Estimated by a model fitted to DFT

[estimated r²SCAN+rVV10] P63/mmc Pr (0001) grown on R-3m Ba3P2O8 (0001) (remark: this method failed a lab check: work of separation): ideal work of separation = 0.5 J m-2
[estimated r²SCAN+rVV10] P4/mmm Ba2Nb5O9 (001) grown on Fm-3m HoS (100): ideal work of separation = 1.6 J m-2
[estimated r²SCAN+rVV10] P-31m SrSb2O6 (11-20) grown on P6322 BaAl2O4 (0001): ideal work of separation = 2.3 J m-2
[estimated r²SCAN+rVV10] P4/mmm MnPt (001) grown on I4/mmm Sr2TiO4 (001) (remark: this method failed a lab check: work of separation): ideal work of separation = 1.4 J m-2
[estimated r²SCAN+rVV10] Fm-3m Li2Te (111) grown on P-3m1 Mg3Sb2 (10-11): ideal work of separation = 0.6 J m-2
[estimated r²SCAN+rVV10] P42/mnm RuO2 (110) grown on Fm-3m TaC (100): ideal work of separation = 2.4 J m-2
[estimated r²SCAN+rVV10] R-3m B13C2 (0001) grown on Pm-3m YPd3 (111): ideal work of separation = 3.8 J m-2
[estimated r²SCAN+rVV10] Fm-3m Ca (110) grown on Fm-3m Co2MnSn (100): ideal work of separation = 2.8 J m-2
[estimated r²SCAN+rVV10] Pa-3 PdSb2 (111) grown on I4/mcm TiSb2 (112): ideal work of separation = 1.7 J m-2
[estimated r²SCAN+rVV10] Y (0001)/Mo5Si3 (101) (W5Si3 structure) interface (remark: this method has passed no lab check, and failed one on pairs that react): ideal work of separation = 3.5 J m-2
[estimated r²SCAN+rVV10] Pm-3m MgPd (110) grown on I41/amd Sn (100): ideal work of separation = 1.7 J m-2
[estimated r²SCAN+rVV10] Ca(111) on Ti-ended PbTiO3(100) (tetragonal perovskite structure) (remark: this method failed a lab check: a work of adhesion's change between two substrates): ideal work of separation = 2.3 J m-2
[estimated r²SCAN+rVV10] P4/nmm HfSiS(001) on Pm-3m TmIn3(100): ideal work of separation = 1 J m-2
[estimated r²SCAN+rVV10] Pm-3m Fe4N (110) grown on P4/mbm Mo3B2 (110): ideal work of separation = 5.3 J m-2
[estimated r²SCAN+rVV10] Cmc21 MoP2 (010) grown on Pm-3m MgAg (100): ideal work of separation = 2.1 J m-2
[estimated r²SCAN+rVV10] P-3m1 Tm2O2S (0001) grown on I41/amd TbVO4 (100): ideal work of separation = 1 J m-2
[estimated r²SCAN+rVV10] P-4m2 InGaSb2(001) [zincblende (100)] on F-43m GaSb(110): ideal work of separation = 0.7 J m-2
[estimated r²SCAN+rVV10] V (110)/ZnO (10−10) (wurtzite structure) interface (remark: this method failed a lab check: a work of adhesion's change between two substrates): ideal work of separation = 2.7 J m-2
[estimated r²SCAN+rVV10] Pca21 ZrO2 (100) grown on I41/a CaWO4 (001): ideal work of separation = 2.3 J m-2
[estimated r²SCAN+rVV10] I41/amd YSi2(103) on Pm-3m PrHg(110): ideal work of separation = 1.7 J m-2
[estimated r²SCAN+rVV10] Al (111)/LiGaO2 (100) (β-NaFeO2 structure) interface (remark: this method failed a lab check: a work of adhesion's change between two substrates): ideal work of separation = 1.9 J m-2
[estimated r²SCAN+rVV10] I41/amd HfSiO4 (100) grown on I41/amd TbPO4 (100): ideal work of separation = 2 J m-2
[estimated r²SCAN+rVV10] Al(111) on TiAl-ended Ti3AlC(111) (antiperovskite structure) (remark: this method has passed no lab check, and failed one on pairs that react): ideal work of separation = 3.2 J m-2
[estimated r²SCAN+rVV10] La(001) on WO2(111) (tugarinovite structure) (remark: this method has passed no lab check, and failed one on pairs that react): ideal work of separation = 2.4 J m-2